A fitted model's guesses for real and hypothetical materials (not calculations).

Al$_{2}$Se$_{5}$ (No. 12); ML-r²SCAN (remark: without LO-TO splitting); highest optical phonon frequency at Γ: 432 cm⁻¹
SrSm$_{2}$PtO$_{5}$ (No. 127); ML-r²SCAN (remark: without LO-TO splitting); highest optical phonon frequency at Γ: 737 cm⁻¹
CsCdRhF$_{6}$ (No. 62); ML-r²SCAN (remark: without LO-TO splitting); highest optical phonon frequency at Γ: 575 cm⁻¹
CuHg2AlSe4 (I-42m); ML-r²SCAN (remark: without LO-TO splitting); highest optical phonon frequency at Γ: 342 cm⁻¹
LaAuAl (No. 186); ML-r²SCAN (remark: without LO-TO splitting); highest optical phonon frequency at Γ: 257 cm⁻¹
Sr3PbS4 (Pm-3m); ML-r²SCAN (remark: without LO-TO splitting); highest optical phonon frequency at Γ: 192 cm⁻¹
Ti$_{2}$Ge$_{2}$N$_{5}$ (No. 164); ML-r²SCAN (remark: without LO-TO splitting); highest optical phonon frequency at Γ: 792 cm⁻¹
Ba$_{6}$Ti$_{10}$Ge$_{5}$Pb$_{9}$O$_{45}$ (No. 25); ML-r²SCAN (remark: without LO-TO splitting); highest optical phonon frequency at Γ: 846 cm⁻¹
Ba$_{3}$WS$_{6}$ (No. 14); ML-r²SCAN (remark: without LO-TO splitting); highest optical phonon frequency at Γ: 409 cm⁻¹
RaGa2Si2O8 (P21/c); ML-r²SCAN (remark: without LO-TO splitting); highest optical phonon frequency at Γ: 1075 cm⁻¹
La(SeO$_{3}$)F (No. 11); ML-r²SCAN (remark: without LO-TO splitting); highest optical phonon frequency at Γ: 854 cm⁻¹
Zn$_{2}$O(SO$_{4}$) (No. 12); ML-PBE0 (remark: without LO-TO splitting); highest optical phonon frequency at Γ: 1217 cm⁻¹